ScBiTe3 (Pnma) by ML-r²SCAN, of the electrons alone, at long wavelengths -> refractive index 3.7